These notes report only estimates from a machine-learned model of what the named methods would give, not calculations or measurements. Some random noise has been added.

For the N-H pair (N_Ge–H_Ge) in germanium (Ge), the pairing energy (energy cost of separating the pair) for neutral pair from neutral constituents at the estimated HSE06 hybrid DFT level of theory is 2.00 eV.
With exchange and correlation described by estimated r2SCAN+rVV10, the relaxed work of separation (cost per unit area of detaching the film, with the impurity on the more favourable face) for CoAl(110) on Co-terminated CoSi(111) with 12.1 B atoms per square nanometre trapped beneath the film (remark: this method has passed no lab check, and failed one on pairs that react) is about 3.0 J m-2.
Going by estimated HSE06 hybrid DFT, the interstitial detachment energy (cost of moving the added interstitial far from the cluster, all species neutral) for the complex formed when an extra Sc atom between lattice sites joins the vacancy-centred Ge2V cluster in diamond cubic Si (Fd-3m) should be 3.4 eV.
This section concerns the N interstitial at the Si(100) face beneath a layer of Nb3Ge (remark: an idealized interface), whose best-site segregation energy in estimated r2SCAN meta-GGA is about -2.15 eV.
Entry for the Ru(0001)/tetragonal zirconia-type HfO2(001) interface after the addition of N at 7.9 atoms per nm² (remark: not checked against measurements): estimated r2SCAN meta-GGA work of separation (relaxed separated slabs minus the joined interface, per unit area, with the impurity on its preferred side) = 0.7 J m-2.
With the estimated HSE06 hybrid DFT functional, the pairing energy (neutral defects, energy released on pairing) for Ni on In's site next to interstitial Ti in CuAu-I ordered InGaAs2 (P-4m2, an ordered alloy) works out to 1.6 eV.
Estimated HSE06 hybrid DFT complex binding energy for neutral defects (energy released on pairing) for a complex of interstitial H and a substitutional Si impurity at the O site (H_i–Si_O) in anatase titanium dioxide: about 0.49 eV.
Evaluating the sequential binding energy (energy with which the preformed neutral cluster holds one further neutral interstitial) for elemental silicon-I containing one B atom in an interstitial position attached to a vacancy whose nearest neighbours include four Se with estimated HSE06 hybrid DFT gives 2.8 eV.
